Estimates for ideal, clean interfaces

We ran ML-estimated r2SCAN+rVV10 on the cubic YbIn(110)/cubic YbHg(100) interface and found that its ideal work of separation is 1.9 J m-2. We ran ML-estimated r2SCAN+rVV10 on the tetragonal Gd<sub>2</sub>BiO<sub>2</sub>(101)/orthorhombic BaCu<sub>2</sub>S<sub>2</sub>(101) interface (remark: this method failed a lab check: work of separation) and found that its ideal work of separation is 1.5 J m-2. When P6/mmm BaAg5(11-21) on P4/nmm BaHI(001) is calculated with ML-estimated r2SCAN+rVV10 (remark: this method failed a lab check: work of separation), the ideal work of separation is 0.3 J m-2. We ran ML-estimated r2SCAN+rVV10 on the tetragonal TaNi<sub>2</sub>(110)/cubic AlP(110) interface (remark: this method failed a lab check: work of separation) and found that its ideal work of separation is 2.6 J m-2.